Machine-learning estimates, not calculations

ML-estimated HSE gives an oxygen interstitial defect neighboring a copper interstitial defect (O_i–Cu_i) in Si an E_bind (energy released on pairing) for neutral pair from neutral constituents of 0.24 eV.

ML-estimated HSE gives Al on Ga's site next to Mn on Ga's site in beta-Ga2O3 [C2/m] an E_bind (energy released on pairing) for neutral pair from neutral constituents of 0.02 eV.

ML-estimated HSE predicts that a manganese interstitial defect neighboring a hydrogen interstitial defect (Mn_i–H_i) in cubic diamond (C) has an E_bind (energy released on pairing) for neutral pair from neutral constituents of 3.61 eV.

surrogate HSE gives zirconium substituting for silicon neighboring gallium substituting for hafnium (ZrSi–GaHf) in hafnon (HfSiO4) an E_bind (energy released on pairing) for neutral pair from neutral constituents of 0.69 eV.

ML-predicted HSE predicts that a beryllium interstitial defect neighboring fluorine substituting for nitrogen (Be_i–F_N) in GaN has an E_bind (energy released on pairing) for F_N (q = +2) + Be_i (q = +2) → (F_N-Be_i) (q = +4) of -1.8 eV.

ML-predicted HSE predicts that sulfur substituting for oxygen neighboring iron substituting for indium (SO–FeIn) in c-In2O3 has an E_bind (energy released on pairing) for Fe_In (q = 0) + S_O (q = +1) → (Fe_In-S_O) (q = +1) of 1.22 eV.

ML-predicted HSE predicts that tungsten substituting for aluminum neighboring tellurium substituting for arsenic (WAl–TeAs) in AlAs has an E_bind (energy released on pairing) for E_F at the CBM of 0.9 eV.

surrogate HSE gives a chromium interstitial defect neighboring a chlorine interstitial defect (Cr_i–Cl_i) in InP an E_bind (energy released on pairing) for E_F at the VBM of -0.12 eV.

ML-predicted HSE predicts that the hafnium self-interstitial neighboring tungsten substituting for hafnium (Hf_i–W_Hf) in monoclinic HfO2 has an E_bind (energy released on pairing) for neutral pair from neutral constituents of 2.14 eV.

estimated HSE predicts that a potassium interstitial defect neighboring niobium substituting for silicon (K_i–Nb_Si) in sinoite (Si2N2O) has an E_bind (energy released on pairing) for neutral pair from neutral constituents of 3 eV.

estimated HSE predicts that scandium substituting for tungsten neighboring barium substituting for tungsten (ScW–BaW) in 2H-WSe2 has an E_bind (energy released on pairing) for Ba_W (q = +1) + Sc_W (q = 0) → (Ba_W-Sc_W) (q = +1) of 1.52 eV.

ML-HSE predicts that S on N's site next to Te on N's site in wurtzite AlN [P63mc] has an E_bind (energy released on pairing) for S_N (q = 0) + Te_N (q = 0) → (S_N-Te_N) (q = 0) of 0.51 eV.

ML-predicted HSE gives silicon substituting for nitrogen neighboring carbon substituting for boron (SiN–CB) in hexagonal BN an E_bind (energy released on pairing) for E_F at the VBM of -0.04 eV.

ML-HSE gives carbon substituting for copper neighboring aluminum substituting for copper (CCu–AlCu) in cuprite Cu2O an E_bind (energy released on pairing) for Al_Cu (q = +1) + C_Cu (q = +1) → (Al_Cu-C_Cu) (q = +2) of 0.22 eV.

ML-estimated HSE gives the oxygen self-interstitial neighboring sulfur substituting for oxygen (O_i–S_O) in alpha-Al2O3 [R-3c, #167] an E_bind (energy released on pairing) for E_F at the VBM of 1.56 eV.

ML-predicted HSE predicts that a copper interstitial defect neighboring germanium substituting for gallium (Cu_i–Ge_Ga) in GaAs has an E_bind (energy released on pairing) for E_F at midgap of -0.27 eV.

ML-estimated HSE gives C on Si's site next to In on Si's site in beta-Si3N4 [P63/m] an E_bind (energy released on pairing) for C_Si (q = 0) + In_Si (q = -1) → (C_Si-In_Si) (q = -1) of 0.5 eV.

ML-predicted HSE predicts that fluorine substituting for carbon neighboring aluminum substituting for carbon (FC–AlC) in 4H-SiC has an E_bind (energy released on pairing) for Al_C (q = 0) + F_C (q = +2) → (Al_C-F_C) (q = +2) of 2.11 eV.

surrogate HSE gives beryllium substituting for silicon neighboring arsenic substituting for silicon (BeSi–AsSi) in low quartz (SiO2) an E_bind (energy released on pairing) for E_F at the CBM of -1.36 eV.

surrogate HSE predicts that an oxygen interstitial defect neighboring carbon substituting for selenium (O_i–C_Se) in ZnSe has an E_bind (energy released on pairing) for C_Se (q = 0) + O_i (q = 0) → (C_Se-O_i) (q = 0) of 1.31 eV.

estimated HSE predicts that tantalum substituting for gallium neighboring antimony substituting for gallium (TaGa–SbGa) in GaP has an E_bind (energy released on pairing) for neutral pair from neutral constituents of 0.38 eV.

estimated HSE gives silicon substituting for zirconium neighboring iodine substituting for oxygen (SiZr–IO) in baddeleyite (ZrO2) an E_bind (energy released on pairing) for I_O (q = +3) + Si_Zr (q = +1) + h⁺ → (I_O-Si_Zr) (q = +5) of 1.4 eV.

estimated HSE predicts that a lithium interstitial defect neighboring a hydrogen interstitial defect (Li_i–H_i) in Ge has an E_bind (energy released on pairing) for H_i (q = -1) + Li_i (q = +1) → (H_i-Li_i) (q = 0) of 0.92 eV.

ML-predicted HSE gives a vacancy on the tungsten sublattice neighboring selenium substituting for sulfur (VW–SeS) in 2H-WS2 an E_bind (energy released on pairing) for Se_S (q = 0) + V_W (q = -3) → (Se_S-V_W) (q = -3) of 0.16 eV.